tetragonal V-Pd-Zn compound VPd3Zn12 [P4/mmm]; ML-r2SCAN meta-GGA; predicted band gap 0.00 eV
Ga0.4375Al0.5625As–Al0.5In0.5P heterointerface on GaAs0.875Sb0.125(001); ML-HSE06+SOC (remark: this method failed a lab check); electron barrier from the first layer into the second -0.22 eV
Cd(0001) on top of Zr-terminated orthorhombic perovskite-type SrZrO3(010); ML-r²SCAN+rVV10 with HSE06 band edges; electron barrier 1.80 eV
crystalline Ru3Sc electrode on a-Al2O3, with 7 interfacial O atoms per nm²; ML-r2SCAN meta-GGA (remark: a learned potential made the glass; this method failed a lab check); effective work function 4.52 eV
monoclinic SnAsSe [P2_1]; ML-r²SCAN+rVV10 (remark: without LO-TO splitting); top optical phonon 247 cm-1
a-Ge0.7Al0.3O1.85 on top of GaN; ML-r²SCAN with hybrid band edges (remark: a learned potential made the glass; this method failed a lab check); electron barrier 1.46 eV
ZrB12(100)/SrAl4O7(110) interface, lattice match 2; ML-r²SCAN+rVV10 (remark: this method failed a lab check); work of separation 2.21 J/m²
rhombohedral MoS2(0001)/BaAl2Te4(100) heterointerface; ML-r²SCAN+rVV10 with HSE06 band edges; valence offset (film less substrate) 0.07 eV
orthorhombic YPtP4 (yttrium platinum phosphide) [Pbam]; ML-DFT (PBEsol); phonon-limited resistivity at 300 K 66 μΩ cm
Rb2Pt(OLi)6 [R-3]; ML-r2SCAN meta-GGA; mean electron mass 7.6 m_e
tetragonal Nb-Mo-Mn compound Nb5MoMn2 [P-4m2]; ML-r2SCAN meta-GGA; bulk modulus 154 GPa
amorphous As18Sb35P13Te34; ML-r²SCAN with HSE06's shift (remark: a learned potential made the glass; this method failed a lab check); predicted Tauc gap 0.46 eV
tetragonal Co2OS [I-42d], nitrogen incorporated on the oxygen sublattice; ML-HSE06 hybrid DFT (remark: further charges may be stable); transition level above valence band (0/-1) 0.71 eV
YNb5Te2S2 [P6/mmm]; ML-r²SCAN+rVV10; shear modulus 62 GPa
hexagonal La-Pt-Ga compound LaPt3Ga2(30-31) surface [P6/mmm]; ML-r2SCAN meta-GGA; surface energy 1.28 J/m2
Rb3NaU3Se8 [R-3m]; ML-r²SCAN+rVV10; mean electron mass 4.7 m_e
LuCoTe [F-43m], temperature: 300; ML-r²SCAN+rVV10; mean lattice thermal conductivity with one isotope of each element at 300 K by the Boltzmann equation in r2SCAN 12.3 W/(m K)
tetragonal Na3MoO5 (sodium molybdenum oxide) [P4/nmm], (001) surface; ML-r2SCAN meta-GGA; ionization energy 4.80 eV
Mg3Ge3MoSe9S2 [P-1], at 300 K; ML-r²SCAN+rVV10; isotopically pure lattice thermal conductivity 3.6 W/(m K)
YRh5 on top of BP(001); ML-r2SCAN meta-GGA; interface energy -0.15 J/m²
Zr3LaGa3 [Cmcm], (112) surface; ML-r2SCAN meta-GGA; surface energy 1.42 J/m2
hexagonal Y-Ca compound YCa12 [P6/mmm]; ML-r2SCAN meta-GGA; bulk modulus 18.2 GPa
monoclinic Ca4Mg4NiO9 (calcium magnesium nickel oxide) [C2/m], (60-1) surface; ML-r2SCAN meta-GGA; surface energy 0.86 J/m2
monoclinic LaO(PO4) [Pc]; ML-HSE06 hybrid DFT; electronic permittivity 2.80
SrHfO3/K0.5Na0.5TaO3 on SrTiO3(001); an ML model of a dielectric-dependent hybrid+SOC (remark: this method failed a lab check); hole barrier from the first layer into the second -0.09 eV
cubic Fe-Rh-Pd-Cu compound FeRhPdCu(100) surface [F-43m]; ML-RPBE; adsorption energy of O by RPBE 0.39 eV
monoclinic K3Al2As3 (potassium aluminum arsenide) [P2_1/m], carbon incorporated on the arsenic sublattice; ML-HSE06 hybrid DFT (remark: further charges may be stable); transition level above valence band (0/-1) 0.48 eV
YTaO4(010)/CsICl2(10-11) heterointerface; ML-r²SCAN+rVV10 with HSE06 band edges; valence offset (film less substrate) -1.62 eV
In0.25Al0.125Ga0.625As–Ga0.0625Al0.9375As heterointerface on Al0.125Ga0.875P(110); ML-HSE06+SOC (remark: this method failed a lab check); electron barrier from the first layer into the second -0.10 eV
triclinic Ag-Ni-Hf compound AgNiHf2(01-1) surface [P-1]; an ML model of the study of adsorption in HSE06 (starting from r²SCAN+rVV10's structures); adsorption energy of CO by HSE06 -2.48 eV
I41/a CaMoO4(001) on I-42m Cu2ZnGeSe4(001); ML-r²SCAN+rVV10 (remark: this method failed a lab check); work of separation 0.48 J/m²
Ta0.49Ti0.23Zr0.15Nb0.13O2.31 glass; ML-r2SCAN meta-GGA (remark: a learned potential made the glass); static dielectric constant 21.9